| formula | space group | system | theory | remark | result |
|---|---|---|---|---|---|
| CuGa4ScTe8 | P-42m | (101) surface, from the bulk band edges | ML-r²SCAN+rVV10 | - | ionization potential 5.3 eV |
| monoclinic CuB₂C₈N₈ (copper(II) tetracyanoborate) | C2/m, monoclinic | - | ML-r²SCAN+rVV10 | - | predicted energy gap 1.7 eV |
| In₀.₁₈₇₅Al₀.₆₈₇₅Ga₀.₁₂₅N/In₀.₃₁₂₅Al₀.₆₂₅Ga₀.₀₆₂₅N interface on a (0001) GaN substrate | - | - | ML-HSE06+SOC | this method failed a lab check | ΔE_v (In₀.₁₈₇₅Al₀.₆₈₇₅Ga₀.₁₂₅N relative to In₀.₃₁₂₅Al₀.₆₂₅Ga₀.₀₆₂₅N) -0.3 eV |
| amorphous Co62Ta26Zr12 | - | - | ML-DFT (r2SCAN) | a learned potential made the glass; the modulus is about 15% above a fully relaxed glass's | elastic modulus 144 GPa |
| triclinic MnNa₂P₆Sr₅Zn₂ | P1̄, triclinic | temperature: 300 K | ML-DFT (r2SCAN) | - | phonon thermal conductivity of the isotopically pure crystal 2.0 W m⁻¹ K⁻¹ |
| tetragonal Cd₆Cs₂Te₇ | P4₂nm, tetragonal | (100)-oriented surface | ML-r²SCAN+rVV10 | - | ionization potential 4.9 eV |
| orthorhombic MgTe₄Zn₃ | Amm2, orthorhombic | Zn on the Te site (ZnTe) | ML-hybrid DFT (HSE06) | further charges may be stable | (0/1−) thermodynamic transition level above the valence band edge 1.6 eV |
| silicon strontium oxynitride glass (Sr/(Si+Sr) = 0.09, N/(N+O) = 0.17) | - | - | ML-hybrid DFT (HSE06) | a learned potential made the glass | predicted band gap (tail states included) 4.7 eV |
| amorphous La0.6B0.4O1.5 on 4H-SiC | - | - | ML-r²SCAN with hybrid band edges | a learned potential made the glass; this method failed a lab check | conduction-edge offset (barrier for electrons) 1.1 eV |
| orthorhombic O₁₂PtSc₄Sn₄ | Pcca, orthorhombic | - | ML-DFT (r2SCAN) | without LO-TO splitting | highest Γ-point phonon frequency 724 cm-1 |
| HfS₂ (0001) on top of cubic HfO₂ (110) | - | - | ML-r²SCAN+rVV10 with HSE06 band edges | - | ΔE_v (HfS₂ relative to HfO₂) -0.4 eV |
| Ga₀.₅₄Sn₀.₃₈Na₀.₀₈O₁.₆₁ glass | - | - | ML-r²SCAN+rVV10 | a learned potential made the glass | formation energy per atom (E_form) -1.9 eV atom⁻¹ |
| Li2CeSnS4 | P4/mmm | - | ML-DFT (r2SCAN) | - | bulk modulus B_0 54 GPa |
| trigonal As₂KNaPb₂ | P3m1, trigonal | - | ML-r²SCAN+rVV10 | - | CBM effective mass 0.27 m_e |
| Si₃Ge with an a-Sr₀.₆Ce₀.₄O₁.₄ overlayer | - | - | ML-r²SCAN with hybrid band edges | a learned potential made the glass; this method failed a lab check | conduction-edge offset (barrier for electrons) 1.2 eV |
| monoclinic NdP₂S₇Tl | P2₁/c, monoclinic | (111)-oriented surface, from the bulk band edges | ML-hybrid DFT (HSE06) | 4f levels left out | ionization potential 6.6 eV |
| amorphous SiO₂/HfO₂ stack with an oxide layer whose cations are 75% tellurium and 25% phosphorus | - | - | ML-DFT (r2SCAN) | a learned potential made the glass; this method failed a lab check; the HfO2 is largely crystalline | ΔV_T -0.91 V |
| cubic Ca₃OSn | Pm3̄m, cubic | interstitial H atom (Hᵢ) | an ML model of the study of a defect (r²SCAN, against HSE06's band edges) | further charges may be stable | mid-gap defect formation energy in the most favourable chemical-potential limit 1.4 eV |
| P-4m2 AlInAs2(001) [zincblende (100)] on F-43m CuI(110), fit 2 | - | - | ML-r²SCAN+rVV10 with HSE06 band edges | - | ΔE_v (AlInAs₂ relative to CuI) 0.1 eV |
| cubic K₃TaTe₄ | I4̄3m, cubic | - | ML-r²SCAN+rVV10 | - | ΔE_f -0.9 eV atom⁻¹ |
| rhombohedral NdS₂Tl | R3̄m, rhombohedral | Fe substitutional on Tl (FeTl) | ML-r²SCAN+rVV10 with HSE06 band edges | further charges may be stable; 4f levels left out | (0/1−) thermodynamic transition level above the valence band edge 1.7 eV |
| orthorhombic Na₂O₉S₂V | P2₁2₁2₁, orthorhombic | - | ML-hybrid DFT (HSE06) | - | predicted energy gap 3.9 eV |
| orthorhombic AuKNa₂Se₂ | Pnnm, orthorhombic | - | ML-DFT (r2SCAN) | - | CBM effective mass 0.4 m_e |
| hexagonal GaNiZn₂ | P6₃/mmc, hexagonal | - | ML-DFT (r2SCAN) | - | predicted energy gap 0.0 eV |